Estimates from a network trained on simulations for real and hypothetical materials.

Q: What does ML-r2SCAN+rVV10 give for amorphous Ge34Te42In24 (remark: a learned potential made the glass)?
A: The density is 5.77 g/cm³.

Task: estimate the ML-r²SCAN result for the (102) surface of Na4Y3Ti9N16 (Pm).
Answer: surface energy 1.20 J/m²

Q: What does ML-r²SCAN give for Na3UHf2N6 (#12)?
A: The formation energy is -1.32 eV per atom.

Task: estimate the ML-r2SCAN with HSE06 band edges result for the PdCu/6H-SiC(000-1) contact (remark: this method failed a lab check).
Answer: electron barrier 1.06 eV

Q: What does ML-r2SCAN on a learned potential's paths give for magnesium diffusion via vacancies in MgO (#225) (ion charge: 2, path: the easiest)?
A: The migration barrier is 2.14 eV.

Task: estimate the ML-r2SCAN+rVV10 result for amorphous indium magnesium hafnium oxide (Mg/(In+Mg+Hf) = 0.21, Hf/(In+Mg+Hf) = 0.07) (remark: a learned potential made the glass).
Answer: density 6.55 g/cm³

Q: What does ML-r²SCAN give for a (001)-oriented surface of ordered FeAs0.75P1.25 (#1)?
A: The surface energy is 1.46 J/m².

Task: estimate the ML model of a dielectric-dependent hybrid with spin–orbit coupling result for a Ba0.5Sr0.5Hf0.5Sn0.5O3/LaScO3 heterostructure on a (001) LaInO3 substrate (remark: this method failed a lab check).
Answer: electron barrier from the first layer into the second 0.01 eV

Q: What does ML-r2SCAN+rVV10 give for As and Ca on each other's sites in Ca4As2O (I4/mmm) (charge: 0)?
A: The energy to exchange two nearby atoms is 7.33 eV.

Task: estimate the ML-r2SCAN+rVV10 with HSE06 band edges result for Pa-3 PtAs2(100) on Pa-3 RuTe2(100).
Answer: valence offset (film less substrate) 0.63 eV

Task: estimate the ML-r²SCAN result for Tb4Au3As (#166) (remark: 4f levels left out).
Answer: predicted band gap 0.00 eV

Q: What does ML-r²SCAN give for crystalline MoNbC2 on an a-SiO2 substrate (remark: a learned potential made the glass)?
A: The unrelaxed work of separation is 0.65 J/m².

Q: What does ML-r²SCAN give for Li2MgSi2O6 (#43)?
A: The electronic permittivity by r2SCAN is 2.50.

Task: estimate the ML-r²SCAN result for NaMoO3(BrO3) (P21/c).
Answer: predicted band gap 3.23 eV

Q: What does ML-r²SCAN give for K3ZnF8 (#8)?
A: The formation energy is -2.21 eV per atom.

Task: estimate the ML-HSE06 with spin–orbit coupling result for In0.125Ga0.875As0.125Sb0.875/AlAs on Al0.25Ga0.75As(001) (remark: this method failed a lab check).
Answer: electron barrier from the first layer into the second 0.01 eV

Task: estimate the ML-r²SCAN result for ScHfPd3 (#12).
Answer: formation energy -0.82 eV per atom

Task: estimate the ML-r²SCAN result for Zr solute in Pt at 500 K.
Answer: free energy of segregation to grain boundaries -0.21 eV

Task: estimate the ML-r2SCAN, quasi-harmonic to first order result for CrGe2 (#2).
Answer: mean linear thermal expansion at 300 K by r2SCAN 18.8 10⁻⁶/K

Task: estimate the ML-r2SCAN+D3 result for amorphous Ge13Si7Sb2Te20S58 (remark: a learned potential made the glass).
Answer: predicted gap without tail states 1.72 eV

Task: estimate the ML-r2SCAN+rVV10 result for PO2 (P21).
Answer: bulk modulus 28.9 GPa

Task: estimate the ML-r2SCAN+rVV10 result for a (0001)-oriented surface of RbLa2WGeTe2 (#194).
Answer: work function 1.47 eV

Q: What does ML-r2SCAN+rVV10 give for amorphous Ge-Pb-Se (31 at.% Pb and 29 at.% Se, balance Ge) (remark: a learned potential made the glass)?
A: The Young's modulus is 34.8 GPa.

Task: estimate the ML-r²SCAN result for CaNi2F6 (#162).
Answer: electronic permittivity 2.33

Task: estimate the ML-r2SCAN+rVV10 result for amorphous Se-Ti-Sb-Te (8 at.% Ti, 3 at.% Sb and 3 at.% Te, balance Se) (remark: a learned potential made the glass).
Answer: formation energy -0.09 eV/atom

Task: estimate the ML-r2SCANh result for NaNb2S4 (#57).
Answer: electronic permittivity 9.5

Q: What does ML-DD-RSH-CAM give for Sr_Na in Na2Se (#225) (remark: further charges may be stable)?
A: The transition level above valence band (+1/0) is 4.12 eV.

Task: estimate the ML-r2SCAN with HSE06 band edges result for the PtGe2/Si(100) contact, with interfacial Ga (remark: this method failed a lab check).
Answer: electron barrier 0.72 eV

Q: What does ML-r²SCAN give for Th6Ge2C (P-3m1)?
A: The bulk modulus is 75 GPa.

Q: What does ML-r2SCAN+rVV10 give for Al2SeS2 (#156)?
A: The hole mass is 1.11 m_e.

Task: estimate the ML-r²SCAN result for SiO2/HfO2 (amorphous, oxide dipole layer with B/Th = 50/50) (remark: a learned potential made the glass; this method failed a lab check; the HfO2 is largely crystalline).
Answer: threshold shift -0.330 V

Task: estimate the ML-r2SCAN+rVV10 result for Cd(0001)/α-In2Se3 monolayer (octahedral In down).
Answer: unrelaxed work of separation 0.55 J/m²